Estimates, from a fitted model

For each compound: ML-estimated ΔH_f [eV/atom]; ML-estimated melting point [K]; ML-estimated thermal conductivity [W/(m K)]; ML-estimated Debye temperature [kelvins]
Sr2Sc2O5 (P21/c): -3.58 2166 2.91 473
RbSiSbO5: -2.37 1623 2.62 450
Ho4As3: -1.45 2310 3.90 256
Sn2Ni: -0.24 1014 52 243
ZrSn (Fm-3m): -0.69 1972 13.4 282
Rb2PdCl4I2: -1.22 637 0.74 140
LiH1.84NO3Cl0.16: -0.92 497 1.33 333
Co2ScSi: -0.68 1767 27.6 512
NdIr3P2: -0.90 2065 11.9 303
Cs2CdPtCl6 (I4/mmm): -1.52 838 0.63 159
Te1.68Pt0.32: -0.15 955 2.90 186
Ni4Ge: -0.24 1370 24.3 387
CsTlO2: -1.13 1235 1.71 207
Li2Y2ZnCl10: -2.25 796 1.00 236
Na2HfO3: -2.91 1939 4.14 446
Si(ICl6)Cl: -0.84 326 0.87 146
KMg2MnI4Br3: -1.42 742 0.72 138
SmNiSn3: -0.56 1247 19.7 235
CeMg2Hf3Pt9: -1.04 1888 12.5 243
Ni2Sb5: -0.19 1013 28.3 255
Na3BH6: -0.30 684 2.43 415
SbTeBr (P3m1): -0.33 675 0.98 148
Al5Re: -0.25 1481 18.1 457
HfMg3: 0.01 1177 45.3 316
Sb3O4: -1.46 944 2.93 264
BaY2O4: -3.68 2384 2.62 427
Cl4S: -0.30 254 1.33 151
RbCd2Br5: -1.30 739 0.52 129
Ti0.81C0.19O: -2.74 2154 5.6 653
Ag2ZrO3 (P21/m): -1.92 1468 1.48 279
NiI2O2: -0.62 953 2.66 196
CsCaI3: -1.87 925 0.57 118